These calculated values have been blurred a little, so none is exact

When P on Si's site next to P on Si's site in 3C-SiC is calculated with approximate HSE06, the energy gain upon P_Si(+1) + P_Si(+1) → P_Si–P_Si(+2) is -0.4 eV.